| Formula | Space group | Case | Functional | Result |
|---|---|---|---|---|
| AlGa2SiAs3P | P-1 | (001) surface | ML-r2SCAN | specific surface energy 0.7 J/m² |
| Cs2RuF6 | P-42_1m, #113 | - | ML-r2SCAN | me* 41 m_0 |